crystal & space group & functional & volume [Å³ per atom] \\
\hline
Nb$_{2}$Ag$_{8}$BiAu$_{5}$ & R$\bar{3}$m & ML-r²SCAN & 18.5 \\
ZrCoRhAl & F$\bar{4}$3m & ML-r²SCAN & 14.9 \\